Learned estimates of DFT results for materials that may not exist

We ran ML-r²SCAN on CsAgRe2O8 in C2/m and found that its hole eff. mass is 12.2 m₀.
We ran ML-r²SCAN+rVV10 on orthorhombic Se1 Sn3 Te2 in Cmc2$_1$ and found that its hole eff. mass is 0.296 m₀.
We ran ML-r²SCAN on trigonal Ac1 Cd1 Cl1 O6 in P312 and found that its hole eff. mass is 4.1 m₀.
We ran ML-r²SCAN on orthorhombic Ce2 La1 Li1 N4 in Cmcm and found that its hole eff. mass is 1.60 m₀.